Machine-learning estimates, not calculations

{"formula": "Ru5Si3(110) [Pbam]/InGaP2(100) [P-4m2] [zincblende (110)] stack", "xc": "estimated r2SCAN+rVV10", "remark": "this method failed a lab check: work of separation", "interfacial work of separation [J m-2]": 2.89}
{"formula": "Bi2Ru2O7(100) [Fd-3m]/Fe2B(211) [I4/mcm] stack", "xc": "estimated r2SCAN+rVV10", "interfacial work of separation [J m-2]": 1.57}
{"formula": "F-43m LuNiSb(110) on F-43m AlSb(110)", "xc": "estimated r2SCAN+rVV10", "interfacial work of separation [J m-2]": 2}
{"formula": "SrSn2As2(0001) [R-3m]/GaS(0001) [P63/mmc] stack", "xc": "estimated r2SCAN+rVV10", "remark": "this method failed a lab check: work of separation", "interfacial work of separation [J m-2]": 0.26}
{"formula": "NdSe(100) [Fm-3m]/YCu5(0001) [P6/mmm] stack", "xc": "estimated r2SCAN+rVV10", "interfacial work of separation [J m-2]": 1.72}
{"formula": "TaN(10-11) [P-62m]/PtTe(0001) [R-3m] stack", "xc": "estimated r2SCAN+rVV10", "interfacial work of separation [J m-2]": 1.12}
{"formula": "Ca3PN(110) [Pm-3m]/AgCuS(010) [Cmcm] stack", "xc": "estimated r2SCAN+rVV10", "interfacial work of separation [J m-2]": 1.03}
{"formula": "MgS(100) [Fm-3m]/CsPbBr3(010) [Pnma] stack", "xc": "estimated r2SCAN+rVV10", "interfacial work of separation [J m-2]": 0.42}
{"formula": "P-6m2 TaN(10-11) on Pm-3m SrHg(110)", "xc": "estimated r2SCAN+rVV10", "interfacial work of separation [J m-2]": 2.17}
{"formula": "Mo2N(101) [I41/amd]/CoPt(100) [P4/mmm] stack", "xc": "estimated r2SCAN+rVV10", "interfacial work of separation [J m-2]": 4.66}
{"formula": "I4/mmm La2BiO2(101) on Pm-3m ScPd3(100)", "xc": "estimated r2SCAN+rVV10", "interfacial work of separation [J m-2]": 2.03}
{"formula": "PbSe(100) [Fm-3m]/CuInTe2(001) [I-42d] stack", "xc": "estimated r2SCAN+rVV10", "interfacial work of separation [J m-2]": 0.3}
{"formula": "LiPd(0001) [P-6m2]/YP(100) [Fm-3m] stack", "xc": "estimated r2SCAN+rVV10", "interfacial work of separation [J m-2]": 1.85}
{"formula": "CuS2(100) [Pa-3]/Ir(100) [Fm-3m] stack", "xc": "estimated r2SCAN+rVV10", "interfacial work of separation [J m-2]": 2.8}
{"formula": "Cu(100) [Fm-3m]/SrMg2N2(10-11) [P-3m1] stack", "xc": "estimated r2SCAN+rVV10", "remark": "this method failed a lab check: work of separation", "interfacial work of separation [J m-2]": 1.25}
{"formula": "ScNi2(111) [Fd-3m]/HfC(100) [Fm-3m] stack", "xc": "estimated r2SCAN+rVV10", "interfacial work of separation [J m-2]": 2.98}
{"formula": "Sb(0001) on LaOCl(001) (matlockite structure)", "xc": "estimated r2SCAN+rVV10", "remark": "this method failed a lab check: a work of adhesion's change between two substrates", "interfacial work of separation [J m-2]": 0.28}
{"formula": "CuTe(001) [Pmmn]/HfZrO4(001) [P21] [ferroelectric hafnia (100)] stack", "xc": "estimated r2SCAN+rVV10", "remark": "this method failed a lab check: work of separation", "interfacial work of separation [J m-2]": 0.31}
{"formula": "PtGe2(110) [Pnnm]/Cu2SnTe3(010) [Imm2] stack", "xc": "estimated r2SCAN+rVV10", "interfacial work of separation [J m-2]": 0.65}
{"formula": "Ru(10-10) [P63/mmc]/TiGa3(112) [I4/mmm] stack", "xc": "estimated r2SCAN+rVV10", "interfacial work of separation [J m-2]": 4.33}
{"formula": "W2C(010) [Pbcn]/Ti(0001) [P63/mmc] stack", "xc": "estimated r2SCAN+rVV10", "interfacial work of separation [J m-2]": 5.64}
{"formula": "TaN(11-20) [P-62m]/Nb2AlC(0001) [P63/mmc] stack", "xc": "estimated r2SCAN+rVV10", "interfacial work of separation [J m-2]": 4.73}
{"formula": "Pm-3m ZrIr3(111) on P63/mmc Nb4AlC3(0001)", "xc": "estimated r2SCAN+rVV10", "interfacial work of separation [J m-2]": 5.33}
{"formula": "MgBr2(0001) [P-3m1]/Cs2TeBr6(111) [Fm-3m] stack", "xc": "estimated r2SCAN+rVV10", "interfacial work of separation [J m-2]": 0.18}